{"compound": "MgPd3", "space_group": "Pm-3m, no. 221", "system": "Pd vacancy (v_Pd) diffusion, path: the easiest", "method": "ML-r2SCAN on a learned potential's paths", "migration barrier [eV]": 0.86}
{"compound": "Re3N", "space_group": "P6322, no. 182", "system": "N hopping between interstitial positions, path: the easiest", "method": "ML-r2SCAN on a learned potential's paths", "migration barrier [eV]": 1.73}
{"compound": "AgMg2AlSe4", "space_group": "I-42m", "system": "Ag migration by the interstitial mechanism, charge: 1, path: the easiest", "method": "ML-r2SCAN on a learned potential's paths", "migration barrier [eV]": 0.18}
{"compound": "antifluorite Mg2Si", "system": "Mg vacancy (v_Mg) diffusion, ion charge: 2, path: the easiest", "method": "ML-r2SCAN on a learned potential's paths", "migration barrier [eV]": 0.49}
{"compound": "CaMgRh2O5", "space_group": "Pnnm", "system": "O migration by the interstitial mechanism, path: the easiest", "method": "ML-r2SCAN+U on a learned potential's paths", "migration barrier [eV]": 0.94}
{"compound": "InAsS4", "space_group": "I-4, no. 82", "system": "In vacancy (v_In) diffusion, ion charge: 2, path: the easiest", "method": "ML-r2SCAN+rVV10 on a learned potential's paths", "migration barrier [eV]": 1.04}
{"compound": "Bi2S3", "space_group": "R-3c, no. 167", "system": "Bi hopping between interstitial positions, ion charge: 3, path: the easiest", "method": "ML-HSE06 on a learned potential's paths", "migration barrier [eV]": 0.96}
{"compound": "BeNiF4", "space_group": "Cmc21, no. 36", "system": "F hopping between interstitial positions, ion charge: -1, path: the easiest", "method": "ML-r2SCAN+U on a learned potential's paths", "migration barrier [eV]": 0.14}
{"compound": "Fr4HgAs2", "space_group": "R-3m, no. 166", "system": "Hg vacancy (v_Hg) diffusion, ion charge: 3, path: the easiest", "method": "ML-r2SCAN on a learned potential's paths", "migration barrier [eV]": 0.82}
{"compound": "NaLuMgMoO6", "space_group": "P21, no. 4", "system": "O vacancy (v_O) diffusion, ion charge: -2, path: the easiest", "method": "ML-HSE06 on a learned potential's paths", "migration barrier [eV]": 0.91}
{"compound": "La2YVAs2O12", "space_group": "P1, no. 1", "system": "Y vacancy (Va_Y) diffusion, ion charge: 3, path: the easiest", "method": "ML-r2SCAN on a learned potential's paths", "migration barrier [eV]": 2.56}
{"compound": "Cd4SeS3", "space_group": "P-43m, no. 215", "system": "Cd hopping between interstitial positions, ion charge: 2, path: the easiest", "method": "ML-r2SCAN on a learned potential's paths", "migration barrier [eV]": 0.54}